It is well established that the ML-estimated modulus of rigidity of Sr(ClO)2 (P-3m1, trigonal) is 12.9 gigapascals.